Surrogate-model predictions

Formula, Case, Theory, Remark, Result
monoclinic ZrO2, nearest-neighbour configuration of the Y-on-Zr substitution and one P atom in place of a host Zr atom, ML-estimated HSE06, shallow levels aren't counted, transition level above valence band (-2/-4) 5.08 eV
hexagonal La2O3, oxygen vacancy paired with interstitial lithium, ML-predicted HSE06, shallow levels aren't counted, ε(+1/-1) referenced to the valence band edge 4.75 eV